Machine-learning estimates, not calculations

estimated r2SCAN+rVV10 gives a Mo₅Si₃(110)/Mo₃Ga(110) junction an interface separation energy of 5.24 J/m^2. estimated r2SCAN+rVV10 predicts that a Cu(111)/Mo(100) junction has an interface separation energy of 3.75 J/m^2. estimated r2SCAN+rVV10 gives a ZrSi(111)/TaB₂(0001) junction an interface separation energy of 4.2 J/m^2. estimated r2SCAN+rVV10 gives a Cs₂PbCl₆(110)/cubic CuI(110) junction an interface separation energy of 0.49 J/m^2. estimated r2SCAN+rVV10 gives Fd-3m Si(110) on P-31m CaSb2O6(10-12) an interface separation energy of 1.82 J/m^2. estimated r2SCAN+rVV10 gives a SrPd₂(100)/Hf₃Al₃C₅(0001) junction an interface separation energy of 3.09 J/m^2. estimated r2SCAN+rVV10 gives P63/mmc Zr(0001) on Fd-3m LaRu2(110) an interface separation energy of 4.22 J/m^2. estimated r2SCAN+rVV10 predicts that K(110) on YB2(10−11) (aluminium diboride structure) (remark: this method has passed no lab check, and failed one on pairs that react) has a work of interfacial separation per unit area of 0.77 J/m^2.